crystal  theory  remark  result
a-Te50Ge23Si19Se8  ML-r2SCAN+D3  a learned potential made the glass  predicted gap without tail states 1.19 eV
a-Te35Ge29Si25Se11  ML-r2SCAN+D3  a learned potential made the glass  predicted gap without tail states 1.21 eV
a-Al0.42Si0.32Y0.26O1.49N0.11  ML-r2SCAN  a learned potential made the glass  predicted gap with tail states 3.96 eV
a-Se31Te25Ge23Sb21  ML-r2SCAN+D3  a learned potential made the glass  predicted gap without tail states 1.21 eV